Predictions of a model fitted to DFT for possibly hypothetical materials:

ML-r2SCAN with HSE06 band edges run on PdZn on top of CdZnTe₂ (001) (remark: this method failed a lab check) finished: Schottky barrier height for electrons = 0.63 eV
ML-r²SCAN run on rhombohedral Bi2 Hf1 O6 Sr1 in R3 finished: average electron effective mass = 1.10 m_0
ML-r2SCAN+rVV10 with HSE06 band edges run on I4/mmm Ca2ZnN2(001) on I-42d CuGaSe2(103) finished: valence band step from CuGaSe₂ to Ca₂ZnN₂ = 0.40 eV
ML-r2SCAN+rVV10 run on monoclinic C₁₀H₁₈P₂O₆ in P2₁ finished: mh = 6.6 m_0
ML-PBEsol run on orthorhombic Ga1 Rh5 Zr2 in Pbam, (011) slab finished: surface energy = 2.44 J/m^2
ML-r²SCAN run on orthorhombic O4 Pa1 Rb3 in Cmmm finished: isotopically pure average lattice thermal conductivity at 300 K (r2SCAN, BTE) = 2.20 W/m·K
ML-r2SCAN+rVV10 run on a-ZnAsS (atomic ratio Zn:As:S = 39:18:43) (remark: a learned potential made the glass) finished: volumetric mass density = 3.93 g cm⁻³
ML-r²SCAN run on monoclinic Ba6 In4 O15 Pr2 in Cc finished: ε∞ (r2SCAN) = 4.15
ML-r2SCAN+rVV10 with HSE06 band edges run on I4mm Pb2ZrTiO6(110) [perovskite (100)] on Fd-3m Ge(110) finished: valence band step from Ge to Pb₂ZrTiO₆ = -2.56 eV
ML-r2SCAN+rVV10 run on rhombohedral Ge4 Nd2 Pd1 Pt3 in R3̄m, (011̄2) slab finished: surface energy = 1.36 J/m^2
ML-r2SCAN+rVV10 run on Fd-3m LuIr2(100) on Pm-3m NiAl(110) (remark: this method failed a lab check) finished: work of interfacial separation = 3.61 J/m^2
ML-r2SCAN+rVV10 with HSE06 band edges run on CuGaS₂ (110) [I4̄2d]/BN (0001) [P6₃/mmc] finished: valence band step from BN to CuGaS₂ = 0.84 eV
ML-r2SCAN+rVV10 run on orthorhombic Cl1 Ga1 Mn3 S4 in Pnma finished: average electron effective mass = 1.60 m_0
ML-r2SCAN+rVV10 run on hexagonal Ag2 La3 S1 in P6̄2m finished: modulus of rigidity = 17.0 GPa
ML-RPBE run on rhombohedral La5 N4 P1 in R3̄m, (101̄10) slab finished: E_ads(C) from RPBE = 2.72 eV
ML-r2SCAN+U run on NaCu3O8 in C2/m, (112) surface, from the bulk band edges finished: ionization potential (IP) = 6.50 eV
ML-r2SCAN+rVV10 with HSE06 band edges run on Na2Cr2USe6 in C2/m, Cr vacancy (remark: further charges may be stable) finished: E(−/0) - E_VBM = 0.70 eV
ML-r2SCAN+rVV10 run on amorphous B55Na23Si15Ge7 oxide (remark: a learned potential made the glass) finished: elastic modulus (E) = 37.8 GPa
ML-r2SCAN+rVV10 run on BL NbTe₃ (remark: this method failed a lab check) finished: interlayer separation energy = 0.409 J/m^2
ML-HSE06 run on emplectite BiCuS₂, (001) slab, from the bulk band edges finished: ionization potential (IP) = 5.89 eV
ML-HSE06 run on a-GaGeSbS (atomic ratio Ga:Ge:Sb:S = 15:5:8:72) (remark: a learned potential made the glass) finished: estimated electronic band gap ignoring tail states = 2.24 eV
ML-r2SCAN+rVV10 run on monoclinic Cd2 Pa1 Te6 Tl3 in C2/m finished: formation energy = -0.59 eV/atom
ML-RPBE run on monoclinic Bi1 O6 Pt1 Sr2 in P2₁/c, (001) slab finished: E_ads(H) from RPBE = -1.14 eV
ML-r2SCAN+U, with HSE06's ε∞ run on triclinic Cs8 Fe8 Ge15 O48 Sn1 in P1 finished: static dielectric constant κ = 8.0
ML-r²SCAN run on crystalline Ta3NbN4 on amorphous Al2O3 (remark: a learned potential made the glass; this method failed a lab check) finished: effective metal work function = 4.99 eV
ML-r2SCAN+rVV10 run on LiTaO₃ (101̄0)/Al₃Sc (111) interface (remark: this method failed a lab check) finished: work of separation (WoS) = 1.21 J/m^2
ML-r2SCAN+U run on triclinic Al1 Co1 Fe6 O32 V8 in P1̄ finished: K0 = 105 GPa
ML-r2SCAN+rVV10 run on NaH (100) [Fm3̄m] on SiO₂ (101̄0) [P3₂21] (remark: this method failed a lab check) finished: work of interfacial separation = 1.94 J/m^2
ML-r2SCAN+rVV10 run on orthorhombic Hf1 O12 Y7 in Pnnm finished: modulus of rigidity = 71 GPa
ML-r2SCAN+rVV10 run on monolayer HfS2 on Ti(0001) finished: unrelaxed W_sep = 3.16 J/m^2
ML-r²SCAN run on tetragonal Ca2 F6 Sr1 in I4/mmm finished: high-frequency dielectric constant = 2.17
ML-r²SCAN run on monoclinic Cs1 Na1 O2 Tl2 in Cm finished: mh = 1.82 m_0